formula; symmetry; theory; universal anisotropy index (5G_V/G_R + K_V/K_R − 6)
HfTi2AuC; P4/mmm; ML-r²SCAN; 0.191
Mg5Zn4Ga; P4/mmm; ML-r²SCAN; 4.6
Ti2Nb8Rh; C2/m; ML-r²SCAN; 0.53
Y2Au2Ge3; Cmcm; ML-r²SCAN; 0.35
Sr2MgAlN3; P1; ML-r²SCAN; 0.71
TiCu3Si2; C2/m; ML-r²SCAN; 1.05
CaCoN; P42/mmc; ML-r²SCAN; 1.94
V4ZnGaC2; P-6m2; ML-r²SCAN; 0.053